crystal  functional  remark  ideal work of separation [J/m2]
bilayer of TaTcTe4  ML-r²SCAN+rVV10  this method failed a lab check  0.346
bilayer of Sb2SeS2  ML-r²SCAN+rVV10  this method failed a lab check  0.287
bilayer of B2S2O9  ML-r²SCAN+rVV10  this method failed a lab check  0.239
bilayer PbO  ML-r²SCAN+rVV10  this method failed a lab check  0.352
bilayer TcCl3  ML-r²SCAN+rVV10  this method failed a lab check  0.226
bilayer LaP2S7  ML-r²SCAN+rVV10  this method failed a lab check  0.227
bilayer CoBr3  ML-r²SCAN+rVV10  this method failed a lab check  0.224
bilayer NbReAs4  ML-r²SCAN+rVV10  this method failed a lab check  0.440
bilayer PtI2O6  ML-r²SCAN+rVV10  this method failed a lab check  0.770
bilayer InSb2Se4Cl  ML-r²SCAN+rVV10  this method failed a lab check  0.332
bilayer of WAg2S4  ML-r²SCAN+rVV10  this method failed a lab check  0.235
bilayer Al2Se3  ML-r²SCAN+rVV10  this method failed a lab check  0.248